Formula	Symmetry	Functional	Remark	Result
Sn2V2Ca3O12	P1	ML-r²SCAN	-	direction-averaged coefficient of linear thermal expansion (CLTE) at room temperature 9 10⁻⁶/K
amorphous Al44Nb25Si18V13 oxide	-	ML-HSE06	a learned potential made the glass	predicted gap with tail states 4.3 eV
In5ZrY4	P4/mmm	ML-r²SCAN	-	formation energy per atom -0.5 eV per atom
face-centered cubic Th (100) on a monoclinic Zn2V2O7 (021) substrate	-	ML-r2SCAN+rVV10 with HSE06 band edges	this method failed a lab check	electron barrier height 0.2 eV